ML-DFT-r2SCAN gives Cu2In9NaS6Te6 (space group P-1) (temp. 300 K) a phonon thermal conductivity of the isotopically pure crystal of 0.96 W m⁻¹ K⁻¹.

ML-DFT-r2SCAN predicts that skutterudite As3Ir (temp. 300 K) has a phonon thermal conductivity of the isotopically pure crystal of 23.5 W m⁻¹ K⁻¹.

ML-DFT-r2SCAN predicts that BiIn2O2(AsO4) (space group Pnma) (at 300 K) has a phonon thermal conductivity of the isotopically pure crystal of 2.44 W m⁻¹ K⁻¹.

ML-DFT-r2SCAN predicts that In2Li2S5 (space group Cmcm) (temp. 300 K) has a phonon thermal conductivity of the isotopically pure crystal of 1.98 W m⁻¹ K⁻¹.

ML-r2SCAN+rVV10 predicts that RbNa5As2 (space group Immm) has an isotropic average of the lattice thermal conductivity tensor at 300 K without isotopic disorder (phonon Boltzmann equation, r2SCAN meta-GGA) of 0.87 W m⁻¹ K⁻¹.

ML-DFT-r2SCAN gives Mn3O4 (space group P42/mbc) (temp. 300 K) a phonon thermal conductivity of the isotopically pure crystal of 11.5 W m⁻¹ K⁻¹.

ML-r2SCAN+rVV10 predicts that BeMg7Sb16Te32 (space group Pc) (temperature: 300) has an isotropic average of the lattice thermal conductivity tensor at 300 K without isotopic disorder (phonon Boltzmann equation, r2SCAN meta-GGA) of 0.69 W m⁻¹ K⁻¹.

ML-DFT-r2SCAN predicts that AuGaS2 (space group Cc) has an isotropic average of the lattice thermal conductivity tensor at 300 K without isotopic disorder (phonon Boltzmann equation, r2SCAN meta-GGA) of 3.17 W m⁻¹ K⁻¹.